# Estimates from a network trained on simulations for materials that may not exist

Calculations on Fe27Cd8SnTe36 (P-4m2) with ML-HSEsol yield a predicted band gap of 1.0 eV.

With ML-DFT-HSE06, we obtain for TlAs4F13 (I-4) a predicted band gap of 6.5 eV.

With ML-DFT-HSE06, we obtain for PoSeS (P21/m) a predicted band gap of 0.9 eV.

With ML-DFT-HSE06, we obtain for Mg2NbNi6O9 (R-3) a predicted band gap of 1.1 eV.

Calculations on C17H17ClB2 (P-1) with ML-DFT-HSE06 yield a predicted band gap of 4.2 eV.

With ML-DFT-HSE06, we obtain for NiNbSe4 (Amm2) a predicted band gap of 0.0 eV.

Calculations on CaBi3O4Br3 (I4mm) with ML-DFT-HSE06 yield a predicted band gap of 2.2 eV.

With ML-G0W0 with spin-orbit coupling, we obtain for K4Sr2Ti2O5F6 (Pmn21) a predicted band gap of 5.5 eV.

With ML-DFT-HSE06, we obtain for CsNa2LiSc4O8 (R-3m) a predicted band gap of 5.2 eV.

With ML-GW (G0W0@r2SCAN), we obtain for Cs2WO4 (Pnma) a predicted band gap of 7.8 eV.

Calculations on Li2Mg2SiTe (R-3m) with ML-DFT-HSE06 yield a predicted band gap of 1.1 eV.

Calculations on Rb3AsO4 (Pnma) with ML-DFT-HSE06 yield a predicted band gap of 5.2 eV.

With ML-HSE06+D3, we obtain for Li2YPuS4 (P2/m) a predicted band gap of 2.1 eV.

Calculations on BaAg3S3 (R-3) with ML-DFT-HSE06 yield a predicted band gap of 0.0 eV.

Calculations on TiCr4SnO9 (Pc) with ML-DFT-HSE06 yield a predicted band gap of 2.2 eV.

Calculations on Ba3Sr5Ca3As6P8 (Pnna) with ML-DFT-HSE06 yield a predicted band gap of 1.0 eV.

Calculations on RbAl2GeAs (P63mc) with ML-DFT-HSE06 yield a predicted band gap of 0.7 eV.

Calculations on LaYO2Se (P21/m) with ML-DFT-HSE06 yield a predicted band gap of 3.6 eV.

Calculations on RbTaO3 (P4mm) with ML-G0W0 with spin-orbit coupling yield a predicted band gap of 3.9 eV.

Calculations on Y3O4Cl (Cmcm) with ML-DFT-HSE06 yield a predicted band gap of 5.9 eV.

With ML-GW (G0W0@r2SCAN), we obtain for LuAl3O6 (P42/nmc) a predicted band gap of 7.7 eV.

Calculations on Y5P4Te (I4/mmm) with ML-DFT-HSE06 yield a predicted band gap of 0.0 eV.

Calculations on NdGaGe2O7 (P21/c) with ML-DFT-HSE06 (remark: 4f levels left out) yield a predicted band gap of 5.0 eV.

With ML-DFT-HSE06, we obtain for Cu4CoAt6F (Cm) a predicted band gap of 0.7 eV.